Surrogate-model predictions

{"formula": "P6/mmm NbAu2(11-20) on Cmcm ZrSi2(021)", "xc": "surrogate r²SCAN+rVV10", "interface separation energy [J m-2]": 3.28}